These notes report only estimates from a machine-learned model of what the named methods would give, not calculations or measurements. Some random noise has been added.

The value we adopt for the ML-predicted r2SCAN+rVV10 work of adhesion (energy per area to part the interface into relaxed surfaces, leaving the impurity where the energy is lower) of the Ag(111)/Al-ended 211 MAX-type Ti2AlC(0001) junction incorporating 9.3 atoms of C per square nanometre (remark: this method has passed no lab check, and failed one on pairs that react) is about 1.1 J/m².
ML-predicted r2SCAN+rVV10 puts the work of separation after relaxation for an interface holding 4.4 atoms/nm² of N between W(110) and HfO2(001) (baddeleyite structure) (remark: this method failed a lab check: a work of adhesion's change between two substrates) at 2.33 J/m².
If you need the relaxed adhesion energy (work per area to split the interface, minimized over which surface keeps the impurity) for a layer of In(101) on a substrate of YF3(111) (β-YF3 structure) with a sheet density of 4.2e14 P atoms per cm² sandwiched between them (remark: not checked against measurements), ML-predicted r2SCAN gives 0.2 J/m2.
ML-predicted r2SCAN puts the relaxed work of separation (impurity left on the energetically preferred surface) for the interface between Fe(110) and NaCl(110) (rock salt structure) containing a sheet density of 9.1e14 C atoms per cm² (remark: not checked against measurements) at 0.6 J/m2.
The relaxed film-substrate work of separation obtained with ML-predicted r2SCAN+rVV10 for Cr(110) on Pb-ended tetragonal perovskite-type PbTiO3(100) with O at a coverage of 0.25 ML trapped beneath the film (remark: this method failed a lab check: a work of adhesion's change between two substrates) is about 0.97 J/m2.
If you need the work of adhesion (energy per area to part the interface into relaxed surfaces, leaving the impurity where the energy is lower) for the Au(111)/TiSi2(010) (C49 structure) junction incorporating a sheet density of 9.6e14 S atoms per cm² (remark: not checked against measurements), ML-predicted r2SCAN gives about 0.03 J/m².
The ML-predicted r2SCAN prediction for the film-substrate work of separation (including relaxation, with the impurity remaining on the surface where it is more stable) of Nb(110)/GaN(10-10) (wurtzite structure) with Mg at a dose of 1.1e15 cm^-2 between film and substrate (remark: not checked against measurements) is about 1.9 J/m2.
We report the ML-predicted r2SCAN+rVV10 relaxed work of separation (cost per unit area of detaching the film, with the impurity on the more favourable face) for CuAu(101) on ζ-Fe2N-type V2C(110) with an amount of P equivalent to 2/3 ML between them (remark: this method has passed no lab check, and failed one on pairs that react) as 1.5 J/m².
The ML-predicted r2SCAN number for the relaxed film-substrate work of separation of the interface between Co(0001) and Al-ended Ti2AlC(0001) (211 MAX structure) containing H at a coverage of 0.38 ML (remark: not checked against measurements) is 3.81 J/m².
Our ML-predicted r2SCAN+rVV10 estimate of the relaxed separation work for Be(0001) in contact with aluminium diboride-type YB2(10-11) across an interface containing H at a dose of 7.6e14 cm^-2 (remark: this method has passed no lab check, and failed one on pairs that react) is 1.4 J/m².
At the ML-predicted r2SCAN level, the work of separation for V(110) on NiSi2(110) (fluorite structure) with 3.7 Mn atoms per square nanometre between them (remark: not checked against measurements) is 3.6 J/m².
Here the relaxed separation work for Au(111) on wolframite-type MgWO4(010) with P at 0.80 monolayer coverage where the two meet (remark: not checked against measurements) is given by ML-predicted r2SCAN as 0.22 J/m2.
The predicted relaxed adhesion energy (work per area to split the interface, minimized over which surface keeps the impurity) for an interface holding 12.5 atoms of Cl per square nanometre between Ni(001) and SrF2(111) (fluorite structure) (remark: not checked against measurements), using ML-predicted r2SCAN, is about 0.04 J/m².
This section concerns Cu(111) bonded to N-ended TaN(10-12) (tungsten carbide structure) with 9.7e14 atoms/cm² of H in between (remark: this method has passed no lab check, and failed one on pairs that react), whose relaxed separation work in ML-predicted r2SCAN+rVV10 is 1.5 J/m2.
